A fitted model's guesses for materials that may not exist.

crystal	space group	system	functional	remark	result
Al<sub>5</sub>Sn	Cmmm	(001)-oriented surface	ML-r2SCAN	-	surface energy per unit area 0.72 J/m2
cubic MgAu(110)/cubic ZnS(110) Schottky contact	-	-	ML-r2SCAN+rVV10 with HSE06 band edges	this method failed a lab check	electron barrier height 1.41 eV
Yb<sub>3</sub>BiPd<sub>4</sub>Au<sub>2</sub>	R3c	-	ML-r2SCAN	-	unscreened plasma frequency 2.45 eV
melt-quenched amorphous Ga<sub>2</sub>O<sub>3</sub>-TiO<sub>2</sub> (molar ratio 41.8:58.2)	-	-	ML-r2SCAN with HSE06's shift	a learned potential made the glass; this method failed a lab check	predicted optical band gap E<sub>g</sub> from the Tauc plot 4.26 eV
C<sub>28</sub>H<sub>14</sub>F<sub>10</sub>N<sub>4</sub>	P-1	-	ML-HSE06	-	predicted bandgap 3.35 eV
Mg<sub>2</sub>HfO<sub>4</sub>	C2/m	(100)-oriented surface, from the bulk band edges	ML-r2SCAN	-	IP 6.44 eV
tetragonal Nb<sub>5</sub>Si<sub>3</sub>(110)/monoclinic ZrS<sub>3</sub>(001)	-	-	ML-r2SCAN+rVV10	this method failed a lab check	work of interfacial separation 3.02 J/m2
melt-quenched amorphous Bi<sub>2</sub>O<sub>3</sub>-doped Nb<sub>2</sub>O<sub>5</sub> (22 mol% Bi<sub>2</sub>O<sub>3</sub>)	-	-	ML-r2SCAN+rVV10	a learned potential made the glass	density 5.19 g cm⁻³